Fe-B-Ga-Hf amorphous alloy (19 at.% B, 10 at.% Ga and 7 at.% Hf, balance Fe) | ML-r2SCAN (remark: a learned potential made the glass) | mass density (ρ): 8.28 g cm⁻³
amorphous tantalum yttrium aluminum oxide (Ta₀.₈₈Y₀.₀₉Al₀.₀₃O₂.₃₈) | ML-r2SCAN+rVV10 (remark: a learned potential made the glass) | mass density (ρ): 7.30 g cm⁻³